These calculated values have been blurred a little, so none is exact.

The value we adopt for the approximate HSE06 (0/+1) thermodynamic transition level below the conduction band edge of the point defect Zn<sub>Ga</sub> in ZnGaInO<sub>4</sub> (P2/m, an ordered alloy) is 2.33 eV.
Result for O on P's site in zinc-blende InP (F-43m), approximate HSE06 level, (0/+1) thermodynamic transition level below the conduction band edge: 0.34 eV.
The (−1/0) thermodynamic transition level below the conduction band edge that approximate HSE06 assigns to Ga on Si's site next to Zr on Si's site in alpha-quartz SiO2 (P3221) is about 6.2 eV.
Approximate HSE06 puts the (−1/0) thermodynamic transition level below the conduction band edge for the Ca<sub>Al</sub>–Sc<sub>Al</sub> center in AlN at 4.3 eV.
With approximate HSE06, the (−2/0) thermodynamic transition level below the conduction band edge for interstitial O in HfZrO4 (Pc, an ordered alloy) is about 3.4 eV.
Method: approximate HSE06; property: (0/+2) thermodynamic transition level below the conduction band edge; structure: Si on Ga's site next to interstitial H in CuAu-I ordered InGaAs2 (P-4m2, an ordered alloy) (remark: Si_Ga–H_i(+2) can rearrange into a lower defect); value: about 0.6 eV.
Our approximate HSE06 estimate of the (−3/−1) thermodynamic transition level below the conduction band edge for the S<sub>O</sub>–V<sub>Ga</sub> center in β-Ga<sub>2</sub>O<sub>3</sub> (C2/m) (remark: S_O–v_Ga can rearrange into a lower defect) is about 0.9 eV.
Approximate HSE06 predicts the (−2/−1) thermodynamic transition level below the conduction band edge for the La<sub>Zr</sub>–La<sub>Zr</sub> center in zircon (ZrSiO<sub>4</sub>) to be about 5.76 eV.
Here the (+2/+3) thermodynamic transition level below the conduction band edge for the C<sub>O</sub>–Si<sub>Hf</sub> center in m-HfO<sub>2</sub> is given by approximate HSE06 as about 3.3 eV.
Density functional theory with approximate HSE06 puts the (0/+1) thermodynamic transition level below the conduction band edge for the Hf<sub>Ga</sub>–Mg<sub>Ga</sub> center in monoclinic Ga<sub>2</sub>O<sub>3</sub> at about 4.1 eV.
According to approximate HSE06, the (0/+2) thermodynamic transition level below the conduction band edge for the F<sub>O</sub>–H<sub>i</sub> center in ZnGaInO<sub>4</sub> (P2/m, an ordered alloy) (remark: at or just beyond a band edge in HSE06) equals -0.08 eV.
